Rough figures, taken from calculations and perturbed at random

- rutile SnO2 in P42/mnm, N on O's site next to a vacancy of O: approximate HSE06 pairing energy for N_O× + V_O• ⇌ (N_O-V_O)• (positive = bound) 1.44 eV
- β-Ga2O3, Pd hopping between interstitial positions, net charge 0: approximate r2SCAN energy barrier for migration along [0 1 0] 0.37 eV
- 4H-SiC in P63mc, Si on C's site next to interstitial N: approximate HSE06 (remark: Si_C–N_i can rearrange into a lower defect) (−/+) transition level above the valence band 2.27 eV
- alpha-Al2O3 in R-3c, No. 167, Mg replacing Al: approximate HSE06 acceptor ionization energy (−/0) 0.31 eV
- GaN, Cd replacing Ga paired with Cd replacing Ga: approximate HSE06 pairing energy for Fermi energy at the conduction band edge (positive = bound) -0.27 eV
- ZrSiO4 in I41/amd, P on Si's site next to a vacancy of Zr: approximate HSE06 (remark: the host may rearrange around P_Si–v_Zr(+2); a lower state of P_Si–v_Zr(+2) may be missing; P_Si–v_Zr can rearrange into a lower defect; the host may rearrange around v_Zr(+1); a lower state of v_Zr(+1) may be missing) pairing energy for P_Si• + V_Zr• ⇌ (P_Si-V_Zr)•• (positive = bound) 0.08 eV
- Si, substitutional S impurity paired with a substitutional Sb impurity: approximate HSE06 (0/+) donor level above the valence band 1.36 eV
- monoclinic HfO2, Nb replacing Hf paired with S replacing O: approximate HSE06 (remark: Nb_Hf–S_O(+7) may not be converged; a level of Nb_Hf–S_O may be missing) (5+/7+) transition level above the valence band 1.06 eV
- bixbyite In2O3 in Ia-3, No. 206, Si replacing In paired with the O vacancy: approximate HSE06 pairing energy for Fermi energy at the conduction band edge (positive = bound) 0.31 eV
- GaAs, Ga-on-As antisite paired with Te replacing As: approximate HSE06 pairing energy for neutral pair from neutral constituents (positive = bound) 1.25 eV
- beta-Si3N4 in P63/m, No. 176, B replacing Si paired with an O interstitial defect: approximate HSE06 (remark: B_Si–O_i(0) can rearrange into a lower defect; B_Si–O_i can rearrange into a lower defect) pairing energy for neutral pair from neutral constituents (positive = bound) 0.86 eV
- TiO2 in I41/amd, F migration by the interstitial mechanism, anatase, charge -1: approximate r2SCAN E_mig for 3D diffusion 0.07 eV
- wurtzite AlN in P63mc, B on Al's site: approximate HSE06 (0/+) donor level above the valence band 0.54 eV
- Rh, Rh-vacancy-assisted migration of Rh-site Re: approximate r2SCAN E_mig for 3D diffusion 3.14 eV
- HfZrO4 in Pc, Al on Hf's site next to La on Hf's site, an ordered alloy: approximate HSE06 (remark: the host may rearrange around Al_Hf–La_Hf(0)) (2−/0) transition level above the valence band 1.91 eV
- GaP, Mg replacing Ga paired with N replacing P: approximate HSE06 pairing energy for neutral pair from neutral constituents (positive = bound) 0.98 eV
- monoclinic ZrO2, C replacing O paired with Ga replacing Zr: approximate HSE06 (+/2+) double donor level above the valence band 3.3 eV
- 2H-WSe2 in P63/mmc, No. 194, N replacing Se paired with the W vacancy: approximate HSE06 pairing energy for N_Se′ + V_W′ ⇌ (N_Se-V_W)′′ (positive = bound) -0.09 eV
- SrTiO3 in I4/mcm, N migration by the interstitial mechanism, tetragonal, charge +3: approximate r2SCAN barrier to migration along the (0 0 1) plane 0.07 eV
- Y3Al5O12 in Ia-3d, Mo migration by the interstitial mechanism, garnet, charge +3, unpaired electrons: 3: approximate r2SCAN E_mig for 3D diffusion 1.54 eV
- rhombohedral AlLaO3 in R-3c, No. 167, Mg replacing Al: approximate HSE06 acceptor ionization energy (−/0) 0.95 eV
- AlAs, O replacing As paired with the Al vacancy: approximate HSE06 (2−/−) double acceptor level above the valence band 1.52 eV
- rhombohedral TaLiO3, O-vacancy-assisted migration of O-site F, triply positive: approximate HSE06 (remark: The guest and the vacancy have formal charges of one sign, so they may repel, and be kept together only by the definition) E_mig for 3D diffusion 1.62 eV
- A-type La2O3, O self-interstitial paired with the O self-interstitial: approximate HSE06 (0/2+) transition level above the valence band 1.32 eV
- BN in F-43m, Mg on B's site: approximate HSE06 (0/+) donor level above the valence band 0.1 eV
- cubic Y2O3, Ca replacing Y paired with the Y vacancy: approximate HSE06 (remark: Ca_Y–v_Y(-4) may not be converged) (4−/3−) transition level above the valence band 2.05 eV
- GaSb, Au hopping between interstitial positions, singly positive: approximate r2SCAN E_mig for 3D diffusion 0.27 eV
- orthorhombic Si2N2O, Sb hopping between interstitial positions, singly positive: approximate r2SCAN energy barrier for migration along [0 0 1] 1.2 eV
- MgO, Li replacing Mg paired with Li replacing Mg: approximate HSE06 pairing energy for Li_Mg′ + Li_Mg′ ⇌ (Li_Mg-Li_Mg)′′ (positive = bound) -0.46 eV
- ZnTe in F-43m, Be migration by the vacancy mechanism, zinc-blende, on Zn's site, paired with a vacancy of Zn, charge -2: approximate r2SCAN E_mig for 3D diffusion 1.6 eV
- diamond-cubic Ge in Fd-3m, B on Ge's site next to Sn on Ge's site: approximate HSE06 pairing energy for B_Ge′ + Sn_Ge× ⇌ (B_Ge-Sn_Ge)′ (positive = bound) 0 eV
- cubic Sc2O3, Zr replacing Sc paired with a H interstitial defect: approximate HSE06 pairing energy for Zr_Sc• + H_i′ ⇌ (Zr_Sc-H_i)× (positive = bound) 0.29 eV